Machine-learning estimates, not calculations

alpha-quartz SiO2 in No. 154, Ga on the Si site next to Sn on the Si site / ML-hybrid DFT (HSE06) / pair binding energy (Ga_Si^- + Sn_Si^- ⇌ (Ga_Si–Sn_Si)^2-, positive = bound): -1.11 eV